Estimates from a network trained on simulations for known or invented materials (not first-principles results).

magnesium mercury zinc telluride (Mg<sub>2</sub>HgZn<sub>2</sub>Te<sub>5</sub>) (space group I-4m2, no. 119) by ML-HSE06 → electronic part of the relative permittivity (ε<sub>el</sub>) 6.87
potassium zinc nitride (KZn₄N₃) (space group P4/mmm, no. 123) by ML-r2SCAN → ion-clamped dielectric constant (r²SCAN) 6.47